# Predictions of a model fitted to DFT for materials that may not exist

According to ML-HSE, AgCd3GaS5 [P1] has an ε∞ of 5.37.
According to ML-HSE, Ba5Sr3O12F [P6_3/m, hexagonal] has an ε∞ of 3.04.